Approximate values from a learned model:

Within ML-HSE06+SOC, the In0.25Ga0.75As0.4375P0.5625/ZnSe1−xTex (x = 0.5) heterojunction, pseudomorphic on GaSb(001) (remark: this method failed a lab check) is found to have a valence band offset E_v(In0.25Ga0.75As0.4375P0.5625) − E_v(ZnSe0.5Te0.5) of 0.38 eV.
Within ML-r2SCAN meta-GGA, the (110) surface plane of Sc2Co3Al intermetallic (Cmmm) is found to have a surface energy per unit area of 2.09 J/m².
non-crystalline LaSiON (30.5 at.% La, 9.1 at.% Si, 53.1 at.% O and 7.2 at.% N) was studied in ML-HSE06 hybrid DFT (remark: a learned potential made the glass), where its estimated band gap (tail states included) equals 4.19 eV.
57.9SiO2·25.8Ta2O5·16.4MgO glass was studied in an ML model of a learned potential, where its mass density equals 4.49 g/cm3.
Within ML-r2SCAN with HSE06 band edges, ErPt2 on an AlGaN2(000-1) substrate (remark: this method failed a lab check; 4f levels left out) is found to have an n-type Schottky barrier height of 1.46 eV.
Within ML-HSE06+SOC, the GaAs/GaAs1−xSbx (x = 0.1875) heterojunction, pseudomorphic on AlAs0.875Sb0.125(110) (remark: this method failed a lab check) is found to have a valence band offset E_v(GaAs) − E_v(GaAs0.8125Sb0.1875) of -0.18 eV.
Within ML-r2SCAN meta-GGA, Pd3FeSe4 (palladium iron selenide) (P3m1) is found to have an incompressibility of 76 GPa.
Within ML-r2SCAN meta-GGA, KNaGeO3 (Pna21) is found to have a Tr(κ_L)/3 of the isotopically pure material at 300 K (BTE, r2SCAN functional) of 1.56 W/mK.
Within ML-r2SCAN with HSE06 band edges, VRh on a 6H-SiC(0001) substrate (remark: this method failed a lab check) is found to have an n-type Schottky barrier height of 1.10 eV.
Within ML-r2SCAN+rVV10 with HSE06 band edges, P-31c Ti6O(10-10) on Cmc21 BaMgF4(010) (remark: this method failed a lab check) is found to have an n-type Schottky barrier height of 1.53 eV.
Within ML-r2SCAN+rVV10, monolayer WSe2 on Sc(0001) is found to have a rigid work of separation of 1.82 J/m².
a NiAl(110) (Pm-3m)/GaBO3(10-11) (R-3c) stack was studied in ML-r2SCAN+rVV10 (remark: this method failed a lab check), where its ideal work of separation (W_sep) equals 1.11 J/m².
Si3Sb24Se73 glass was studied in ML-HSE06 hybrid DFT (remark: a learned potential made the glass), where its estimated bandgap energy with band tails omitted equals 1.52 eV.
The point defect Ti(Ta) in Ca3Ta6Si4O26 (P-62m) was studied in ML-r2SCAN with HSE06 band edges (remark: further charges may be stable), where its (0/-1) level relative to the valence band maximum equals 1.29 eV.
Si0.49Ti0.39Ta0.12O1.629N0.287 glass was studied in an ML model of a learned potential, where its mass density equals 3.65 g/cm3.
FrKRb2H4O4 (P2_1/m) was studied in ML-r2SCAN+rVV10, where its incompressibility equals 24.9 GPa.